Values estimated by a neural network for real and hypothetical materials (not simulated directly).

CaSc2O4 (Fd-3m, cubic) / ML-r2SCAN+rVV10 / mean atomic volume 13.0 Å³/atom
Sr23Ge4VO32 (Cmmm, orthorhombic) / ML-HSE06 hybrid DFT / mean atomic volume 16.4 Å³/atom
Al2Zn3RhF15 (P-3m1, trigonal) / ML-r2SCAN meta-GGA / mean atomic volume 11.7 Å³/atom
Sc3AgAu4 (R-3m, rhombohedral) / ML-r2SCAN meta-GGA / mean atomic volume 18.8 Å³/atom